Learned estimates of DFT results for known or invented materials (not simulated directly)

Compound & Symmetry & System & Functional & Remark & Result \\
\hline
Ba$_6$LaPr$_3$Te$_2$O$_{18}$ & P2$_1$/c & - & ML-r2SCAN+U and HSE06 & - & ε$_∞$ 3.79 \\
I4/mcm Mo5Si3(100) on P-3m1 ZrS2(0001) & - & - & ML-r2SCAN+rVV10 with HSE06 band edges & this method failed a lab check & n-SBH 0.26 eV \\
TiMoF$_6$ & C2/m & - & ML-r2SCAN+U and HSE06 & - & ε$_∞$ 2.38 \\
V$_2$Fe$_2$Co$_2$GaSi & P-4m2 & - & ML-r2SCAN & - & shear elastic modulus 112 GPa \\
Ca5P3H & P63/mcm & (10-10) surface, from the bulk band edges & ML-r2SCAN & - & valence band maximum below the vacuum level 4.14 eV \\
GeThO$_3$ & P4/nmm & - & ML-HSE06 & - & formation energy from the elements -2.78 eV/atom \\
BaSrZn$_2$F$_8$ & I-4 & - & ML-HSE06 & - & ε$_∞$ 2.15 \\
In$_{0.125}$Al$_{0.6875}$Ga$_{0.1875}$N/Al$_x$Ga$_{1-x}$N (x = 0.125) interface, strained to GaN (0001) & - & - & ML-HSE06 + spin-orbit coupling & this method failed a lab check & CBM of the second layer relative to the first layer -0.26 eV \\
ScMn2TaO8 & P-1 & (21-1) surface & ML-r2SCAN & - & valence band maximum below the vacuum level 6.94 eV \\
BeFeSiO4 & R-3 & - & ML-r2SCAN & - & incompressibility 161 GPa \\
BaSrMgI$_6$ & P-31c & - & ML-r2SCAN+U & - & electron effective mass m* 0.71 m_0 \\
amorphous Fe61B24P15 & - & - & ML-r2SCAN & a learned potential made the glass & formation energy per atom (E$_{form}$) -0.08 eV/atom \\
Co (0001) on top of rutile-type SiO$_2$ (110) & - & - & ML-r2SCAN+rVV10 with HSE06 band edges & - & n-SBH 3.74 eV \\
Zr$_3$Cu$_4$Si$_2$ contact to 6H-SiC (000-1) & - & - & ML-r2SCAN with HSE06 band edges & this method failed a lab check & n-SBH 0.65 eV \\
Rh (001) on top of Nb-ended Nb$_2$AlC (0001) & - & - & ML-r2SCAN+rVV10 & this method failed a lab check & work of separation W$_{sep}$ 6.33 J m-2 \\
Hf$_2$Sn$_2$C & Pm-3 & - & ML-r2SCAN & - & incompressibility 117 GPa \\